formula & symmetry & functional & resistivity at 300 K [μΩ cm] \\
\hline
Sc5As4Te & R-3m & ML-r2SCAN & 22.0 \\
BaIn4Ga2 & Cmmm & ML-PBEsol with spin–orbit coupling & 26.6 \\
Ta-Nb-Sn-Rh compound TaNb3Sn3Rh & Amm2 & ML-PBEsol & 75 \\
Sc2PdAg2 & I4/mmm & ML-r2SCAN & 13.4 \\